Learned estimates of DFT results for known or invented materials:

[ML-r²SCAN] Mg₅Ni₆Ga in Immm, #71: Debye temperature = 434 K
[ML-r²SCAN] Hf₄Al₂Cr₃Sn₆Ir₃ in C2/m, #12: Debye temperature = 301 K
[ML-r²SCAN] Ba₃Zr₇Mo₂As₆O₃₈ in P1, #1: Debye temperature = 387 K
[ML-r²SCAN] Pa₃In₂B₃Mo₉N₁₃ in P4/nmm, #129: Debye temperature = 529 K
[ML-r²SCAN] Ti2MgCu2 in Immm: Debye temperature = 388 K
[ML-r²SCAN] Ti2IrGa in F-43m: Debye temperature = 342 K
[ML-r²SCAN] Mg4Ni2Ag in R-3m: Debye temperature = 344 K
[ML-r²SCAN] Zn₉HPt₇Rh₆ in P1̄, #2: Debye temperature = 324 K
[ML-r2SCAN+rVV10] RbTcAs₂Pd₂ in I4/mcm, #140: Debye temperature = 229 K
[ML-r2SCAN+rVV10] Tl4Ta2S11 in P-1: Debye temperature = 128 K
[ML-r2SCAN+U+rVV10] C2H9CoAgO7P2 in P-1: Debye temperature = 360 K
[ML-r2SCAN+rVV10] YbBe₂GaCuS₆ in I4̄, #82: Debye temperature = 318 K
[ML-r2SCAN+rVV10] AgAl₃As₂Se₂ in P4̄m2, #115: Debye temperature = 289 K
[ML-r2SCAN+U] Ni₅Mo₂O₁₂ in P4₂/m, #84: Debye temperature = 480 K
[ML-r²SCAN] La10Ga3Bi3 in P-62m: Debye temperature = 191 K
[ML-r²SCAN] Sc4CoCuNi12 in C2/m: Debye temperature = 442 K